Machine-learning estimates, not calculations

Calculations on a nearest-neighbor pair of iron substituting for aluminum and calcium at an aluminum site in α-Al2O3 with ML-predicted HSE06 yield a binding energy (positive if they attract) (Ca_Al(-1) + Fe_Al(+1) → Ca_Al–Fe_Al(0)) of 0.89 eV. Calculations on a nearest-neighbor pair of a F_i interstitial and Nb substituting for Mo in bulk 2H-MoS2 with ML-predicted HSE06 yield a complex binding energy with E_F at mid-gap of -0.34 eV. Calculations on an extra, interstitial chlorine atom paired with a lithium atom at an interstitial site in 3C-SiC with estimated HSE06 yield a binding energy (positive if they attract) (Cl_i(+1) + Li_i(+1) → Cl_i–Li_i(+2)) of 0.06 eV. With ML-predicted HSE06, we obtain for the 1NN complex of Sc on the Hf sublattice with interstitial Li in polar orthorhombic HfO2 [Pca21] a Fermi-level-dependent binding energy at the conduction band's bottom of 0.07 eV. With ML-estimated HSE06, we obtain for substitutional chlorine on the oxygen sublattice next to strontium at a zinc site in wurtzite ZnO a binding energy for E_F pinned at mid-gap of -0.06 eV. With estimated HSE06, we obtain for a single N atom replacing O with the Zn interstitial as its nearest neighbour in InGaZnO4 [P2/m] (an ordered alloy) an equilibrium binding energy at the conduction band's bottom of 1.45 eV. Calculations on a Ga substitutional on Zr neighboring an interstitial vanadium atom in baddeleyite (ZrO$_2$) with ML-estimated HSE06 yield a binding energy of the complex ((Ga$_\text{Zr}$–vanadium$_\text{i}$)[3−] from Ga$_\text{Zr}$[1−] + vanadium$_\text{i}$[2−], energy cost of separating the pair) of 0.67 eV. Calculations on As in place of one B atom paired with interstitial H in h-BN [P63/mmc] with surrogate HSE06 yield a E_B (neutral) of 2.99 eV. With ML-HSE06, we obtain for one Ge atom in place of a host Si atom adjacent to Ga on the O sublattice in α-quartz SiO2 a binding energy of the complex formed via Ga_O(-1) + Ge_Si(0) → Ga_O–Ge_Si(-1) of 0.93 eV. Calculations on the Na_Ga-W_Ga pair in β-Ga2O3 with ML-predicted HSE06 yield a binding energy (attraction positive) for Na_Ga(-2) + W_Ga(+2) → Na_Ga–W_Ga(0) of 1.76 eV. With ML-HSE06, we obtain for vanadium in an interstitial position next to a substitutional magnesium atom in diamond cubic Si a binding energy (positive if they attract) (Fermi level at mid-gap) of 2 eV. With estimated HSE06, we obtain for a nearest-neighbor pair of Be substituting for Hf and a B_Zr substitution in HfZrO4 [Pc] (an ordered alloy) an energy lowering upon pairing, B_Zr(-1) + Be_Hf(0) → B_Zr–Be_Hf(-1) of 1.15 eV. With surrogate HSE06, we obtain for B on Si's site next to Sb on Si's site in sinoite (Si2N2O) a binding energy of the -2 complex of -0.08 eV. Calculations on the S_N-Ta_Al pair in wurtzite AlN [P63mc] with ML-HSE06 yield an association energy for S_N(+1) + Ta_Al(+1) → S_N–Ta_Al(+2) of -0.36 eV. Calculations on the Fe_Ti substitutional defect as a nearest neighbour of an empty Ti lattice site in anatase TiO2 with ML-predicted HSE06 yield a binding energy associated with Fe_Ti(-1) + v_Ti(-4) → Fe_Ti–v_Ti(-5) of -0.27 eV. Calculations on one Li atom in an interstitial position as a nearest neighbour of Al substituting for C in diamond with ML-predicted HSE06 yield a binding energy (positive if they attract) (Al_C(-1) + Li_i(+1) → Al_C–Li_i(0)) of 1.92 eV.